Surrogate-model predictions

Fm-3m AgCl(100) on R-3m RbLuO2(0001) by ML-estimated r²SCAN+rVV10 => W_sep 0.45 J m⁻²
Ag(111)/NbN(001) (rock salt structure) by ML-estimated r²SCAN+rVV10 (remark: this method has passed no lab check, and failed one on pairs that react) => W_sep 1.63 J m⁻²
cubic Co₂MnSi(111) grown on cubic CaO(100) by ML-estimated r²SCAN+rVV10 (remark: this method failed a lab check: work of separation) => W_sep 1.36 J m⁻²
Ir(001)/MoN(10−10) (δ-MoN structure) by ML-estimated r²SCAN+rVV10 (remark: this method has passed no lab check, and failed one on pairs that react) => W_sep 3.82 J m⁻²
V(110)/Ta₂C(01−12) (anti-CdI2 structure) by ML-estimated r²SCAN+rVV10 (remark: this method has passed no lab check, and failed one on pairs that react) => W_sep 4.63 J m⁻²
cubic MgAu(110) grown on α-V₃S(100) by ML-estimated r²SCAN+rVV10 => W_sep 2.33 J m⁻²
tetragonal Ti₅Te₄(110) grown on α-BaCu₂S₂(001) by ML-estimated r²SCAN+rVV10 (remark: this method failed a lab check: work of separation) => W_sep 0.93 J m⁻²
palmierite-type Ba₃P₂O₈(0001) grown on antifluorite Li₂O(111) by ML-estimated r²SCAN+rVV10 => W_sep 0.54 J m⁻²